Rough figures, taken from calculations and perturbed at random

Formula; Symmetry; Case; Method; Remark; Result
diamond; -; substitutional Ge on the C site and Be occupying one C site on neighbouring sites; approximate HSE06; at or just beyond a band edge in HSE06; thermodynamic charge transition level (+1/0) from the valence band 0.17 eV
bixbyite Sc2O3; -; single O vacancy adjacent to a single Sc vacancy; approximate HSE06; -; (-1/-2) level measured from the valence band maximum 5.18 eV
tetragonal SrTiO3; I4/mcm; Ti monovacancy paired with F occupying one O site at nearest-neighbour distance; approximate HSE06; "sensitive to the host's soft mode; the perfect host can distort, which the reference lacks; the host may rearrange around F_O–v_Ti(+1); F_O–v_Ti can rearrange into a lower defect"; +1/-3 thermodynamic level (from VBM) 1.25 eV
zinc-blende GaP; F-43m; vacant P site as a nearest neighbour of one Mg atom in place of a host Ga atom; approximate HSE06; -; thermodynamic charge transition level (+2/0) from the valence band 0.05 eV